Q: What does ML-DFT (r2SCAN) give for YCrCoSi2 in P4/nmm?
A: The plasma frequency ω_p is 2.71 eV.

Q: What does ML-r²SCAN+rVV10 give for the Bi_Ga–Ga_Bi double antisite in ScAg3GaBi3 in Pmm2 (charge: 0)?
A: The site-exchange energy for two neighboring atoms is 0.19 eV.

Task: estimate the ML-r²SCAN and r²SCAN+rVV10 result for Na2SnCl6 in Fm-3m.
Answer: low-frequency dielectric constant 6.9

Q: What does ML-DFT (r2SCAN) give for BaMg2Sn2O7 in P1 (remark: without LO-TO splitting)?
A: The highest phonon wavenumber at q = 0 (without LO–TO splitting) is 713 cm⁻¹.

Task: estimate the ML-r²SCAN+rVV10 result for the TlGeSe homobilayer (remark: this method failed a lab check).
Answer: interlayer separation energy 0.322 J/m^2

Q: What does ML-PBEsol+SOC give for Hf2ZrNb2CoPd2Pt in P4/mmm?
A: The intrinsic resistivity at 300 K is 32.9 μΩ-cm.

Task: estimate the ML-DFT (r2SCAN) result for La2Zn2O5 in C2/c.
Answer: predicted energy gap 2.92 eV

Q: What does ML-DFT (r2SCAN) give for Ca3Ir3Ge8 in C2/m?
A: The bulk modulus K is 103 GPa.